formula & symmetry & system & method & migration energy [eV] \\
\hline
AlAs & P63mc & As migration by the vacancy mechanism, charge: -3, path: the easiest & ML-r²SCAN on a learned potential's paths & 2.04 \\